Values estimated by a neural network for materials that may not exist:

Crystal	Symmetry	System	Method	Remark	Result
amorphous Hf97Al3 oxynitride with 45% N	-	-	ML-r²SCAN with HSE06's shift	a learned potential made the glass; this method failed a lab check	refractive index at 633 nm 2.440
Cs<sub>3</sub>Sb<sub>2</sub>(PO<sub>3</sub>)<sub>3</sub>F<sub>6</sub>	C2/c, no. 15	-	ML-r²SCAN	-	volume 18.5 Å³ per atom
Ti<sub>6</sub>Pd<sub>5</sub>Au	Cmmm, no. 65	-	ML-r²SCAN	-	Debye temperature 351 K
Eu<sub>4</sub>Ta<sub>3</sub>Re<sub>9</sub>S<sub>22</sub>	P1, no. 1	at 300 kelvin	ML-r²SCAN	-	lattice thermal conductivity 1.69 W/(m K)
Li<sub>3</sub>ZrIn<sub>3</sub>Ni<sub>8</sub>Pt	R3m, no. 160	-	ML-r²SCAN	-	states at Fermi level 0.541 per eV per atom
C<sub>6</sub>H<sub>10</sub>O<sub>2</sub>S	Pnma, no. 62	at 300 kelvin	ML-r²SCAN+U	-	median lifetime (heat carriers) 4.13 ps
AlAs0.875Sb0.125/MgSe0.875Te0.125 on Cd0.0625Mg0.9375Se(110)	-	-	ML-HSE06 + SOC	-	estimated second layer's gap 3.11 eV
rhombohedral KLaTe<sub>2</sub>(10-14)/B1 MgO(100) stack	-	-	ML-r²SCAN+rVV10	-	shortest distance across 2.61 Å